Machine-learning estimates, not calculations

Interstitial Ti (Ti(i)) diffusion in indium(III) oxide (Ia-3, no. 206) (bixbyite, charge state +2) was studied in ML-estimated r²SCAN, where its migration barrier equals 1.51 eV.
Ge on Zn's site next to interstitial Fe in zinc-blende ZnS (F-43m) was studied in ML-HSE06, where its complex binding energy ((Ge(Zn)–Fe(i))•• from Ge(Zn)• + Fe(i)•, isolated defects minus complex) equals 0.14 eV.
The (Zn(Al)–K(i)) defect complex in wurtzite aluminum nitride (P63mc, no. 186) was studied in ML-HSE06, where its complex binding energy ((Zn(Al)–K(i))× from Zn(Al)′ + K(i)•, isolated defects minus complex) equals 0.86 eV.
Within ML-HSE06, the (Br(N)–Na(Si)) defect complex in β-silicon nitride is found to have a complex binding energy (neutral defects, isolated defects minus complex) of 7.27 eV.
Within ML-estimated HSE06, the (Sr(C)–O(i)) defect complex in 4H-silicon carbide (P63mc, no. 186) is found to have a complex binding energy ((Sr(C)–O(i))•• from Sr(C)•• + O(i)×, isolated defects minus complex) of 2.13 eV.
Within ML-predicted HSE06, the (Fe(Al)–Zr(Al)) defect complex in B3 aluminum arsenide (remark: shallow levels aren't counted) is found to have a (+1/0) CTL above the VBM of 0.64 eV.
The (Al(Hf)–Na(i)) defect complex in m-hafnia was studied in surrogate HSE06, where its complex binding energy ((Al(Hf)–Na(i))× from Al(Hf)′ + Na(i)•, isolated defects minus complex) equals 1.06 eV.
Interstitial Be next to interstitial F in α-quartz SiO2 (P3221) was studied in ML-HSE06, where its complex binding energy (neutral defects, isolated defects minus complex) equals 3.86 eV.
Within ML-predicted HSE06, the (Al(Sn)–Y(Sn)) defect complex in rutile tin dioxide (P42/mnm, no. 136) is found to have a complex binding energy (Fermi level at the conduction band minimum, isolated defects minus complex) of -0.27 eV.
Within estimated HSE06, the (N(O)–Se(O)) defect complex in magnesium oxide (Fm-3m, no. 225) is found to have a complex binding energy ((N(O)–Se(O))′ from N(O)′ + Se(O)×, isolated defects minus complex) of 0.03 eV.
Within estimated HSE06, the (As(Al)–Mg(La)) defect complex in rhombohedral LAO (R-3c, no. 167) (remark: shallow levels aren't counted) is found to have a (+2/+1) CTL above the VBM of 0.13 eV.
The (Mg(Mo)–P(S)) defect complex in molybdenite (molybdenum disulphide) (P63/mmc, no. 194) was studied in ML-HSE06, where its complex binding energy ((Mg(Mo)–P(S))× from Mg(Mo)× + P(S)′ + h⁺, isolated defects minus complex) equals 1.3 eV.
The (Cu(Sc)–Mn(Sc)) defect complex in cubic scandia was studied in ML-estimated HSE06, where its complex binding energy ((Cu(Sc)–Mn(Sc))′′′′ from Cu(Sc)′′ + Mn(Sc)′′, isolated defects minus complex) equals -0.59 eV.
Within ML-estimated r²SCAN, diffusion of the Sc(Zr)-V(Zr) complex in zirconium nitride (Fm-3m, no. 225) (rock-salt) is found to have a migration barrier of 4.01 eV.
Within ML-estimated HSE06, the (F(P)–Si(In)) defect complex in ZB indium phosphide (remark: shallow levels aren't counted) is found to have a (+3/+1) CTL above the VBM of 0.56 eV.
Al on Si's site next to Fe on Hf's site in HfSiO4 (I41/amd) was studied in ML-estimated HSE06, where its complex binding energy (neutral defects, isolated defects minus complex) equals 0.86 eV.
Within ML-predicted HSE06, the (In(Ge)–Lu(Ge)) defect complex in alpha-germanium (remark: shallow levels aren't counted) is found to have a (+1/0) CTL above the VBM of 0 eV.
Within ML-HSE06, the (B(Hf)–Fe(Hf)) defect complex in HZO (Pc, no. 7) (ordered mixed crystal) (remark: shallow levels aren't counted) is found to have a (-3/-4) CTL above the VBM of 5.38 eV.
The (N(B)–Si(B)) defect complex in boron nitride (F-43m, no. 216) was studied in estimated HSE06, where its complex binding energy ((N(B)–Si(B))•• from N(B)• + Si(B)•, isolated defects minus complex) equals -0.55 eV.
The (As(i)–Mn(i)) defect complex in cubic boron arsenide was studied in ML-predicted HSE06 (remark: shallow levels aren't counted), where its (+1/0) CTL above the VBM equals 0.45 eV.
Si on Be's site next to interstitial H in wurtzite BeO (P63mc) was studied in ML-estimated HSE06, where its complex binding energy (neutral defects, isolated defects minus complex) equals 3.29 eV.
Fe on Y's site next to a vacancy of O in cubic Y2O3 (Ia-3) was studied in ML-predicted HSE06 (remark: shallow levels aren't counted), where its (-2/-3) CTL above the VBM equals 5.4 eV.
Within ML-predicted HSE06, Cl on O's site next to Sc on Ge's site in rutile GeO2 (P42/mnm) is found to have a complex binding energy (Fermi level in the middle of the gap, isolated defects minus complex) of 0.64 eV.
Interstitial Au (Au(i)) diffusion in yttrium oxyfluoride (R-3m, no. 166) (rhombohedral, charge state +1) was studied in ML-predicted HSE06, where its migration barrier equals 1.31 eV.